Throughout this document, values are a machine-learned model's estimates of what the named functional would produce, not calculations or measurements. Some random noise has been added.

Using ML-DFT-HSE06, we find that the binding energy Eb (neutral pair from neutral constituents, positive if bound) for an interstitial Pt atom adjacent to a Cl-on-O substitution (Pt_i–Cl_O) in cuprite (cuprous oxide) is 1.5 eV.
This section concerns the complex formed by zirconium incorporated on the indium sublattice and barium incorporated on the indium sublattice in ZB InP, whose binding energy (positive if they attract) (between neutral defects) in ML-DFT-HSE06 is 2.2 eV.
Turning to a silicon–molybdenum defect pair (Si_Al–Mo_i) in alpha-aluminum oxide, the ML-DFT-HSE06 pairing energy (neutral pair from neutral constituents, positive means attraction) amounts to about 1.2 eV.
Result for Bi on W's site next to interstitial N in 2H-WSe2 (P63/mmc), ML-DFT-HSE06 level, binding energy (positive if they attract) (between neutral defects): 0.80 eV.
We consider arsenic on the boron site complexed with a sodium interstitial defect (As_{B}–Na_{i}) in hexagonal BN, for which the ML-DFT-HSE06 pair binding energy (neutral defects, positive if bound) is 2.21 eV.
What does ML-DFT-HSE06 give for the pairing energy (energy cost of separating the pair) for neutral pair from neutral constituents of the Ba_Mo–Fe_i complex in molybdenite (molybdenum disulphide) (No. 194)? 1.77 eV.
